Approximate values from a learned model

formula, space group, method, optical absorption per unit volume of a small spherical particle in water between 700 and 1350 nm [μm²/μm³]
Ag3 F12 Zn4, Im-3, ML-r2SCAN, 1.19
Al9 Ir2 Sr1, P6/mmm, ML-r2SCAN, 3.24